{"formula": "orthorhombic Ba3Dy2Ag2O5Te2", "sg": "Cmc2_1", "xc": "ML-HSE06", "remark": "4f levels left out", "predicted band gap [eV]": 2.5}
{"formula": "monoclinic Bi5Sc2Te12", "sg": "C2/m", "xc": "ML-HSE06", "predicted band gap [eV]": 0.0}
{"formula": "Ba3TeO6", "sg": "R3", "xc": "ML-HSE06", "predicted band gap [eV]": 4.8}
{"formula": "triclinic Ba2HTeO6", "sg": "P1", "xc": "ML-HSE06", "predicted band gap [eV]": 2.2}
{"formula": "Zr6AsS2", "sg": "Pnnm", "xc": "ML-HSE06", "predicted band gap [eV]": 0.0}
{"formula": "monoclinic Ag2TeS3", "sg": "C2/c", "xc": "ML-HSE06", "predicted band gap [eV]": 1.4}
{"formula": "Rb3Ce3GeS8", "sg": "R-3m", "xc": "ML-HSE06", "predicted band gap [eV]": 0.6}
{"formula": "Ba5Ra5As4O20", "sg": "P21/c", "xc": "ML-HSE06", "predicted band gap [eV]": 4.9}
{"formula": "trigonal Hg3GeTe2F6", "sg": "P-3m1", "xc": "ML-HSE06", "predicted band gap [eV]": 3.6}
{"formula": "orthorhombic Ca6Mg5Zr9N5", "sg": "Pnma", "xc": "ML-HSE06", "predicted band gap [eV]": 0.0}
{"formula": "triclinic Ba3SrCd2Te2O12", "sg": "P-1", "xc": "ML-HSE06", "predicted band gap [eV]": 3.2}
{"formula": "K2Tl8In10Bi2Se23", "sg": "P-1", "xc": "ML-HSE06", "predicted band gap [eV]": 1.4}
{"formula": "Li6H4O", "sg": "Cmcm", "xc": "ML-HSE06", "predicted band gap [eV]": 4.9}
{"formula": "monoclinic Mg3Sc2Se6", "sg": "C2/m", "xc": "ML-HSE06", "predicted band gap [eV]": 2.0}
{"formula": "tetragonal LaAgO", "sg": "P4/nmm", "xc": "ML-G0W0 with spin-orbit coupling", "predicted band gap [eV]": 0.4}
{"formula": "orthorhombic CH4N2O", "sg": "Pmc2_1", "xc": "ML-HSE06", "predicted band gap [eV]": 6.7}
{"formula": "triclinic C19H11NO2RuS", "sg": "P-1", "xc": "ML-DD-r2SCANH", "predicted band gap [eV]": 3.7}
{"formula": "monoclinic LaZn3(CN2)2F5", "sg": "Cm", "xc": "ML-HSE06", "predicted band gap [eV]": 4.7}
{"formula": "orthorhombic Ba2LaF7", "sg": "Immm", "xc": "ML-PBE0", "predicted band gap [eV]": 9.5}
{"formula": "orthorhombic CaHgSnTe4", "sg": "Ama2", "xc": "ML-G0W0 with spin-orbit coupling", "predicted band gap [eV]": 1.2}
{"formula": "monoclinic LaPuO5", "sg": "C2/c", "xc": "ML-HSE06", "predicted band gap [eV]": 2.9}
{"formula": "CeHSe", "sg": "P-6m2", "xc": "ML-HSE06", "predicted band gap [eV]": 2.1}
{"formula": "monoclinic BaZr(PO4)2", "sg": "C2/m", "xc": "ML-HSE06", "predicted band gap [eV]": 6.1}
{"formula": "tetragonal Ba2Ga3Te6O16F5", "sg": "P4/mbm", "xc": "ML-HSE06+D3", "predicted band gap [eV]": 4.9}